Rb3Cu5Se5 (No. 63) by ML-r²SCAN+rVV10 -> R at λ = 633 nm 13 %
ThIr2 (Fd-3m) by ML-r2SCAN -> R at λ = 633 nm 61 %
Ta5SiSb2 (P2/c) by ML-r2SCAN -> R at λ = 633 nm 54 %
AuRhTe4 (No. 10) by ML-r²SCAN+rVV10 -> R at λ = 633 nm 57 %
Y2Sn3Zn2 (C2/m) by ML-r2SCAN -> R at λ = 633 nm 58 %
TiWIr6 (No. 123) by ML-r2SCAN -> R at λ = 633 nm 62 %
CaWRh2 (No. 123) by ML-r2SCAN -> R at λ = 633 nm 55 %
LiCu3S3 (No. 148) by ML-r2SCAN -> R at λ = 633 nm 13 %
Sc3Zr2As8 (No. 12) by ML-r2SCAN -> R at λ = 633 nm 49 %
PtPd4Ni5 (No. 123) by ML-r2SCAN -> R at λ = 633 nm 72 %
Ca2Au3Sb (Cm) by ML-r2SCAN -> R at λ = 633 nm 49 %
CaYRh4Ge4 (No. 6) by ML-r2SCAN -> R at λ = 633 nm 50 %